crystal; symmetry; method; FM stabilisation energy against the most favourable competing order [meV per magnetic atom]
Co1 O4 Sc2; Fd-3m; ML-r2SCAN meta-GGA; -7